Values estimated by a neural network for materials that may not exist.

amorphous SiO2–HfO2 dielectric stack incorporating a layer of La–Ti–O with cation fractions of 50% La and 50% Ti; ML-r2SCAN (remark: a learned potential made the glass; this method failed a lab check; the HfO2 is largely crystalline); Vth shift: -0.355 V